# Properties predicted by machine learning for materials that may not exist

| compound | space group | system | functional | result |
|---|---|---|---|---|
| V6Cu10Ni5Pd15 | R3 | - | ML-r²SCAN | bulk modulus K 182 GPa |
| Zn5SeS4 | I-4m2 | at 300 K | ML-r²SCAN | lattice contribution to thermal conductivity in the isotopically pure limit 19.8 W/m-K |